Source of all values: a machine-learned model estimating the named method's output, not calculations or measurements. Some random noise has been added.

For the nearest-neighbour configuration of interstitial Zn and the In-on-Si substitution in silicon, surrogate HSE06 gives the pair binding energy (energy of the isolated neutral defects minus that of the neutral pair) as 1.3 eV.
For the trapping energy (energy released when the neutral cluster binds one more neutral interstitial) of a vacancy with three Se on neighbouring lattice sites in Si (Fd-3m) after capturing an extra Ta atom between lattice sites, surrogate HSE06 yields about 1.7 eV.
Turning to the nearest-neighbour configuration of Co at an interstitial site and a single P atom replacing Ge in SiGe, the surrogate HSE06 binding energy (drop in energy from two distant neutral defects to one neutral pair) amounts to 0.9 eV.
Within surrogate HSE06, the capture energy (drop in energy on adding one neutral interstitial to the neutral cluster) for the ZnV complex in Si (Fd-3m) after capturing a single Ti interstitial comes to 2.7 eV.
Next is the dopant-decorated vacancy SnC3V in Ge (remark: all defects neutral), where surrogate HSE06 puts the overall binding energy at about 0.8 eV.
For a defect pair in SiGe (F-43m) with Y occupying one Si site next to one W atom in an interstitial position, the pair binding energy (energy of the isolated neutral defects minus that of the neutral pair) expected from surrogate HSE06 is 1.9 eV.
The value we adopt for the surrogate HSE06 pair stabilization energy (energy saved by combining two neutral defects into a neutral complex) of a complex of interstitial Cl and an interstitial Li atom at nearest-neighbour separation in Ge (Fd-3m) is about -0.3 eV.
Method: surrogate HSE06; property: defect binding energy (pair and separate parts all uncharged, positive means bound); structure: substitutional Ta on the Ge site immediately neighbouring the Ge vacancy in SiGe; value: 2.43 eV.
Question: For the defect in Ge (Fd-3m) made by adding an extra F atom between lattice sites to the Sb4V cluster, what is the capture energy (drop in energy on adding one neutral interstitial to the neutral cluster) in surrogate HSE06? Answer: about 0.8 eV.
We report the surrogate HSE06 binding energy (drop in energy from two distant neutral defects to one neutral pair) for a single Mo interstitial next to Mo at a site normally held by Ge in Ge (Fd-3m) as 2.30 eV.
For the vacancy-dopant cluster Be2V in Si (Fd-3m) after capturing one C atom in an interstitial position (remark: all defects neutral), the surrogate HSE06 interstitial trapping energy is 4.64 eV.
The table lists the surrogate HSE06 binding energy (neutral pair relative to its separate neutral parts, positive if bound) for a complex of Be occupying one Si site and Sc on a host lattice site at nearest-neighbour separation in Si (Fd-3m) as 1.7 eV.
[surrogate HSE06] The binding energy (drop in energy from two distant neutral defects to one neutral pair) for a complex of a single Au interstitial and Mn at an interstitial site at nearest-neighbour separation in Ge is about 1.0 eV.
The surrogate HSE06 cumulative binding energy for the Zn2N2V cluster in germanium (remark: all defects neutral) is 4.6 eV.
In the surrogate HSE06 description of S at an interstitial site added to a vacancy decorated with one Te on adjacent substitutional sites in Si (Fd-3m) (remark: all defects neutral), the incremental interstitial binding energy is about 4.54 eV.
For Si containing Cl at a site normally held by Si and a substitutional B atom as nearest neighbours, the binding energy (separated minus paired, all defects neutral) at the surrogate HSE06 level of theory is about 1.2 eV.
Question: For a vacancy whose nearest neighbours include two S and two Bi in germanium (remark: all defects neutral), what is the total vacancy-dopant binding energy in surrogate HSE06? Answer: about 7.8 eV.
